Estimates, from a fitted model

Each compound, then its ML-estimated hardness [GPa]
C0.996Nb0.5Ta0.5: 15.7
GeP2V5: 10.7
Li3O8P2Y: 5.4
Se6TbTl9: 0.83
CrLaSi: 5.1
Ge2Mn: 4.69
AgEuGdS3: 1.83
Ag3BiS3: 1.04
Ca3LaP3: 3.71
CoGe2Pr: 4.38
As4Er3K3: 2.43
Pr10.7Ti2.3: 0.70
Mo3Sb6.5Te0.5 (Im-3m): 4.56
CuAl0.37Ga0.63Te2: 2.65
PtSn0.85Sb0.12Bi0.0263Ti0.0088: 5.8
HfP4 (P4/mbm): 8.0